{"formula": "amorphous Ag₂₄Nb₁₂Se₆₄ (at.%)", "xc": "ML-r2SCAN with HSE06's shift", "remark": "a learned potential made the glass; this method failed a lab check", "predicted Tauc gap [eV]": 1.03}
{"formula": "amorphous Si₂₇Te₃₃S₄₀ (at.%)", "xc": "ML-r2SCAN+rVV10", "remark": "a learned potential made the glass", "Young's modulus [GPa]": 13.4}
{"formula": "AlPSe₄ (010)", "sg": "P222, orthorhombic", "xc": "ML-r2SCAN+rVV10", "surface energy [J/m²]": 0.14}
{"formula": "W alloyed with Fe (T = 550 K)", "xc": "ML-r2SCAN", "free energy of segregation to grain boundaries [eV]": -0.93}
{"formula": "amorphous Mg81P19 oxide", "xc": "ML-r2SCAN", "remark": "a learned potential made the glass", "static dielectric constant": 8.8}
{"formula": "Ge–AlP heterointerface, coherently strained to (001)-oriented InP", "xc": "ML-HSE06+SOC", "remark": "this method failed a lab check", "electron barrier from the first layer into the second [eV]": -0.03}
{"formula": "RbPH₂", "sg": "Imm2, orthorhombic", "xc": "ML-r2SCAN+rVV10", "predicted band gap [eV]": 2.23}
{"formula": "Nb", "case": "dilute Si impurity", "xc": "ML-r2SCAN", "heat of solution from its element [eV]": -1.10}